Estimates for ideal, clean interfaces

{"formula": "SiC(111)B (F4̄3m) with a CaO₂H₂(0001) overlayer", "xc": "estimated r2SCAN+rVV10", "interface separation energy [J m⁻²]": 1.13}
{"formula": "SiGe(110) with an AgIn₅Se₈(001) overlayer", "xc": "estimated r2SCAN+rVV10", "interface separation energy [J m⁻²]": 0.61}
{"formula": "P-4m2 AlInAs2(112) [zincblende (110)] on Pm-3m BaSnO3(110)", "xc": "estimated r2SCAN+rVV10", "interface separation energy [J m⁻²]": 1.63}
{"formula": "perovskite CaSnO₃(001) with a BaO₂(001) overlayer", "xc": "estimated r2SCAN+rVV10", "interface separation energy [J m⁻²]": 0.79}
{"formula": "monoclinic MoO₂(101̄) with a Cu₂SnTe₃(121) overlayer", "xc": "estimated r2SCAN+rVV10", "interface separation energy [J m⁻²]": 0.83}
{"formula": "Co(0001)/LiGaO₂(100) interface", "xc": "estimated r2SCAN+rVV10", "remark": "this method failed a lab check: a work of adhesion's change between two substrates", "work of interfacial separation per unit area [J m⁻²]": 1.81}
{"formula": "Fd-3m HfMo2(100) on Fm-3m ThN(100)", "xc": "estimated r2SCAN+rVV10", "interface separation energy [J m⁻²]": 3.56}
{"formula": "NbRu(101) with a NbIr₃(100) overlayer", "xc": "estimated r2SCAN+rVV10", "interface separation energy [J m⁻²]": 5.45}
{"formula": "P21/c TaON(100) on P-3m1 BaMg2P2(0001)", "xc": "estimated r2SCAN+rVV10", "interface separation energy [J m⁻²]": 1.03}
{"formula": "Co₂Al₉(011) with a TiSe₂(0001) overlayer", "xc": "estimated r2SCAN+rVV10", "interface separation energy [J m⁻²]": 1.19}
{"formula": "YPd₃(111) with a TiTe₂(0001) overlayer", "xc": "estimated r2SCAN+rVV10", "interface separation energy [J m⁻²]": 1.48}
{"formula": "Im-3m Ta(110) on I-42d CuAlTe2(110)", "xc": "estimated r2SCAN+rVV10", "remark": "this method failed a lab check: work of separation", "interface separation energy [J m⁻²]": 2.31}
{"formula": "P4/mmm MnIr(112) on Imma BaAg2(121)", "xc": "estimated r2SCAN+rVV10", "interface separation energy [J m⁻²]": 2.29}
{"formula": "Co₂FeSi(110) with a TaS₂(0001) overlayer", "xc": "estimated r2SCAN+rVV10", "interface separation energy [J m⁻²]": 1.66}
{"formula": "LaH₂(110) with a ThNi₂(101̄0) overlayer", "xc": "estimated r2SCAN+rVV10", "interface separation energy [J m⁻²]": 2.86}
{"formula": "CuAu(101) on Al-ended V2AlC(0001) (211 MAX structure)", "xc": "estimated r2SCAN+rVV10", "remark": "this method has passed no lab check, and failed one on pairs that react", "work of interfacial separation per unit area [J m⁻²]": 3.22}
{"formula": "ZrW₂(110) with a Na(110) overlayer", "xc": "estimated r2SCAN+rVV10", "interface separation energy [J m⁻²]": 1.44}
{"formula": "Re(0001)/CaMoO₄(112) interface", "xc": "estimated r2SCAN+rVV10", "remark": "this method failed a lab check: a work of adhesion's change between two substrates", "work of interfacial separation per unit area [J m⁻²]": 1.03}
{"formula": "LaOBr(001) with a Cu₂SnTe₃(010) overlayer", "xc": "estimated r2SCAN+rVV10", "remark": "this method failed a lab check: work of separation", "interface separation energy [J m⁻²]": 0.21}
{"formula": "TmIn₃(110) with a Sm(0001) overlayer", "xc": "estimated r2SCAN+rVV10", "interface separation energy [J m⁻²]": 2.27}
{"formula": "Hf₃Al₃C₅(0001) with a Fe(110) overlayer", "xc": "estimated r2SCAN+rVV10", "interface separation energy [J m⁻²]": 3.39}
{"formula": "InAs(100) with an Y₂BiO₂(001) overlayer", "xc": "estimated r2SCAN+rVV10", "remark": "this method failed a lab check: work of separation", "interface separation energy [J m⁻²]": 2.14}
{"formula": "Sr₂Si(100) with a Si₂N₂O(110) overlayer", "xc": "estimated r2SCAN+rVV10", "interface separation energy [J m⁻²]": 2.63}
{"formula": "Mo(110) with a Cu(111) overlayer", "xc": "estimated r2SCAN+rVV10", "interface separation energy [J m⁻²]": 4.15}